A fitted model's guesses for possibly hypothetical materials

At the ML-r²SCAN shifted to the HSE06 gap level, MgGa2TeN4 (I-42m) shows a birefringence at 589 nm of 0.19.
At the ML-r²SCAN+rVV10 shifted to the HSE06 gap level, NbSe2IBr (P-1) shows a birefringence at 589 nm of 0.4.
At the ML-r²SCAN shifted to the HSE06 gap level, K3Tl2Pt10S15 (R3m) shows a birefringence at 589 nm of 0.3.
According to ML-r²SCAN+rVV10 shifted to the HSE06 gap, Rb3Eu3B17Se5S9 (P21/c) has a birefringence at 589 nm of 0.06.